compound & symmetry & theory & result \\
\hline
Mg$_{4}$Pd$_{2}$Fe & R$\bar{3}$m & ML-r2SCAN meta-GGA & longitudinal sound velocity 4.70 km s⁻¹ \\
In$_{8}$CSe$_{3}$S$_{4}$ & R$\bar{3}$m & ML-r2SCAN meta-GGA & atomisation energy per atom 3.33 eV atom⁻¹ \\
BaRhPtZn & R3m & ML-r2SCAN+rVV10 & θ$_{D}$ 198 K \\
Zn$_{4}$Fe$_{3}$S$_{2}$O$_{24}$ & P1 & ML-r2SCAN+U & SOC-corrected formation energy -1.13 eV atom⁻¹ \\
LuNiO$_{2}$ & P6$_{3}$/mmc & ML-r2SCAN meta-GGA & max. phononic bandgap width 86 1/cm \\
La$_{5}$Er$_{6}$ScS$_{18}$ & P2$_{1}$/m & ML-r2SCAN shifted to the HSE06 gap & direct optical absorption coefficient α at λ = 589 nm 0.0 per μm \\
Sr6HfTi3Zn2Ni12 & Cmmm & ML-r2SCAN meta-GGA & ε$_{2}$^inter(1.5 eV) 20.1 \\
Cu$_{4}$HfSe$_{4}$ & I$\bar{4}$2m & ML-r2SCAN meta-GGA & 44 component of the elastic stiffness tensor in Voigt notation 33.3 GPa \\
Ca$_{2}$Zn$_{3}$Sn$_{6}$Pb$_{14}$ & P1 & ML-r2SCAN meta-GGA & minimum unscreened plasma energy over polarizations 2.74 eV \\
HoZn2 & Imma & ML-r2SCAN meta-GGA & 13 component of the elastic stiffness tensor in Voigt notation 50 GPa \\
BaAl(BiO$_{3}$)F$_{2}$ & P$\bar{6}$2c & ML-r2SCAN meta-GGA & Fröhlich α (holes) 7.5 \\
SnMnO$_{3}$ & Pnma & ML-r2SCAN+U shifted to the HSE06 gap & direct optical absorption onset E$_{onset}$ at 10 μm⁻¹ 4.37 eV \\